Estimates for ideal, clean interfaces

hexagonal Pm(0001) on top of orthorhombic CuSbS2(001)
functional: estimated r2SCAN+rVV10
remark: this method failed a lab check: work of separation
ideal work of separation: 3.2 J m-2

L12 VRh3(100) on top of hexagonal Ti(0001)
functional: estimated r2SCAN+rVV10
ideal work of separation: 5.9 J m-2